Surrogate-model predictions

According to ML-estimated r2SCAN+rVV10, I4/mmm SrGa4(112) grown on Pm-3m YbHg(110) has an ideal work of separation of 1.64 J/m².
At the ML-estimated r2SCAN+rVV10 level, P63/mmc La(0001) on Pnnm Ti2Se(010) shows an ideal work of separation of 2.17 J/m².
At the ML-estimated r2SCAN+rVV10 level, Cmc21 Rb2S3(100) on R-3m CaCN2(01-12) shows an ideal work of separation of 0.45 J/m².
At the ML-estimated r2SCAN+rVV10 level, Pm-3m Sr3SnO(100) on Pcca BiGaO3(100) (remark: this method failed a lab check: work of separation) shows an ideal work of separation of 2.09 J/m².
At the ML-estimated r2SCAN+rVV10 level, Pm-3m HoHg(110) grown on P-3m1 TiTe2(0001) shows an ideal work of separation of 1.33 J/m².
According to ML-estimated r2SCAN+rVV10, I41md NbAs(103) on Fm-3m Co2FeAl(111) has an ideal work of separation of 3.32 J/m².
At the ML-estimated r2SCAN+rVV10 level, P63/mmc Cd(0001) grown on Fd-3m SrPd2(100) shows an ideal work of separation of 1.98 J/m².
According to ML-estimated r2SCAN+rVV10, P63/mmc Sr(0001) grown on I4/mmm TiAl3(101) has an ideal work of separation of 1.85 J/m².
According to ML-estimated r2SCAN+rVV10, Im-3m Ta(110) grown on I4/mmm SrGa4(112) has an ideal work of separation of 2.83 J/m².
According to ML-estimated r2SCAN+rVV10, R-3m Bi2GeTe4(0001) grown on Fm-3m Xe(111) has an ideal work of separation of 0.18 J/m².
At the ML-estimated r2SCAN+rVV10 level, P63/mmc NbSe2(0001) grown on Pm-3m BaZrO3(100) (remark: this method failed a lab check: work of separation) shows an ideal work of separation of 0.57 J/m².
According to ML-estimated r2SCAN+rVV10, Fm-3m CoSi2(110) on R-3m NiBr2(0001) (remark: this method failed a lab check: work of separation) has an ideal work of separation of 0.37 J/m².
According to ML-estimated r2SCAN+rVV10, P21/m TaSe3(001) grown on P4/mbm Hf3Ge2(110) has an ideal work of separation of 2.61 J/m².
According to ML-estimated r2SCAN+rVV10, Fm-3m Au(100) grown on I222 Ag2BaSnSe4(001) (remark: this method failed a lab check: work of separation) has an ideal work of separation of 0.91 J/m².
At the ML-estimated r2SCAN+rVV10 level, P4/nmm LaSF(001) grown on P212121 KAs(001) shows an ideal work of separation of 0.42 J/m².
At the ML-estimated r2SCAN+rVV10 level, Fm-3m HoS(100) grown on Pmmn Ag3Sn(001) shows an ideal work of separation of 1.26 J/m².
At the ML-estimated r2SCAN+rVV10 level, P4/mmm MnPt(101) grown on Im-3m Ta(110) shows an ideal work of separation of 4.51 J/m².
According to ML-estimated r2SCAN+rVV10, Pm-3m NdCd(100) grown on Fm-3m ThN(100) has an ideal work of separation of 2.68 J/m².
According to ML-estimated r2SCAN+rVV10, P63/mmc Ti(0001) grown on I41md TaP(103) has an ideal work of separation of 4.31 J/m².
According to ML-estimated r2SCAN+rVV10, Pmn21 Ag3PS4(010) grown on R-3m NaHoS2(0001) has an ideal work of separation of 0.4 J/m².
According to ML-estimated r2SCAN+rVV10, Fd-3m HfMo2(100) grown on Im-3m Mo(111) has an ideal work of separation of 5.43 J/m².
According to ML-estimated r2SCAN+rVV10, P63/mmc Tl(0001) grown on Fm-3m CaF2(111) (remark: this method failed a lab check: work of separation) has an ideal work of separation of 0.32 J/m².
At the ML-estimated r2SCAN+rVV10 level, P4/mbm V3B2(110) on Cmc21 Bi2SiO5(100) (remark: this method failed a lab check: work of separation) shows an ideal work of separation of 4.84 J/m².
According to ML-estimated r2SCAN+rVV10, P4/mbm V3B2(201) on Fm-3m Rh(100) has an ideal work of separation of 5.88 J/m².
At the ML-estimated r2SCAN+rVV10 level, Pnma TiB(101) grown on P4/nmm LaCuOS(101) (remark: this method failed a lab check: work of separation) shows an ideal work of separation of 2.51 J/m².
At the ML-estimated r2SCAN+rVV10 level, Cmcm CrB(010) grown on Fm-3m Ag(111) shows an ideal work of separation of 2.64 J/m².
According to ML-estimated r2SCAN+rVV10, the interface between Pb(001) and orthorhombic perovskite-structured SrSnO3(001) (remark: this method failed a lab check: a work of adhesion's change between two substrates) has an ideal work of separation of 0.81 J/m².
At the ML-estimated r2SCAN+rVV10 level, Im-3m Nb(110) grown on Cmcm BaCu4S3(021) (remark: this method failed a lab check: work of separation) shows an ideal work of separation of 2.73 J/m².
According to ML-estimated r2SCAN+rVV10, P42/nmc HfO2(001) on Fm-3m RbCl(100) has an ideal work of separation of 0.34 J/m².
According to ML-estimated r2SCAN+rVV10, Fd-3m LaRh2(111) grown on I4/mmm TiAl3(001) has an ideal work of separation of 3.11 J/m².
At the ML-estimated r2SCAN+rVV10 level, I4/mmm Mn3Ga(001) grown on Pbam Bi2Al4O9(010) (remark: this method failed a lab check: work of separation) shows an ideal work of separation of 1.58 J/m².
At the ML-estimated r2SCAN+rVV10 level, the interface between Be(0001) and orthorhombic perovskite-structured SrHfO3(001) (remark: this method failed a lab check: a work of adhesion's change between two substrates) shows an ideal work of separation of 1.41 J/m².